Rough figures, taken from calculations and perturbed at random

| Compound | Symmetry | System | Method | Result |
|---|---|---|---|---|
| Si | Fd-3m | Ga migration by the vacancy mechanism, diamond-cubic, on Si's site, paired with a vacancy of Si, charge -1, unpaired electrons: 2 | approximate r²SCAN | three-dimensional migration energy 1.17 eV |
| MgO | - | diffusion of interstitial Mn, 2+ charge state, unpaired electrons: 5 | approximate HSE | three-dimensional migration energy 0.13 eV |
| BeO | P63mc | Au migration by the interstitial mechanism, wurtzite, charge +1 | approximate r²SCAN | Em in the (0 0 1) plane 0.78 eV |
| Ni | - | diffusion of interstitial C | approximate r²SCAN | three-dimensional migration energy 1.22 eV |